Surrogate-model predictions

{"compound": "HfZrO4", "space_group": "Pc", "system": "single Na atom replacing Hf next to Mg occupying one Hf site, an ordered alloy", "method": "surrogate HSE06", "fixed-charge binding energy for Mg_Hf(0) + Na_Hf(0) → Mg_Hf–Na_Hf(0) [eV]": 1.47}
{"compound": "bixbyite Y2O3", "system": "nearest-neighbour configuration of a single P atom replacing O and the Cl_O substitutional defect", "method": "surrogate HSE06", "neutral binding energy [eV]": 2.95}
{"compound": "monoclinic ZrO2", "system": "N on O's site next to W on Zr's site", "method": "estimated HSE06", "defect-pair binding energy for N_O(+2) + W_Zr(+2) → N_O–W_Zr(+4) [eV]": -0.43}
{"compound": "monoclinic HfO2", "system": "P on Hf's site next to Y on Hf's site", "method": "estimated HSE06", "stabilization energy of the pair in P_Hf(+1) + Y_Hf(+1) → P_Hf–Y_Hf(+2) [eV]": 0.7}
{"compound": "α-Al2O3", "space_group": "R-3c", "system": "single Ni atom replacing Al and the C_Al substitutional defect side by side", "method": "ML-estimated HSE06", "binding energy (positive if they attract) (C_Al(+2) + Ni_Al(+1) → C_Al–Ni_Al(+3)) [eV]": 0.28}
{"compound": "beta-Ga2O3", "space_group": "C2/m", "system": "Fe atom occupying a Ga site next to substitutional Lu on the Ga sublattice", "method": "ML-predicted HSE06", "binding energy of the 0 complex [eV]": 0.05}
{"compound": "wurtzite GaN", "space_group": "P63mc", "system": "Ba on Ga's site next to Ge on Ga's site", "method": "ML-predicted HSE06", "binding energy of the complex formed via Ba_Ga(-1) + Ge_Ga(+1) → Ba_Ga–Ge_Ga(0) [eV]": 0.59}
{"compound": "c-Si", "system": "interstitial Si atom adjacent to interstitial Li", "method": "surrogate HSE06", "binding energy (positive if they attract) (Li_i(+1) + Si_i(+2) → Li_i–Si_i(+3)) [eV]": -0.4}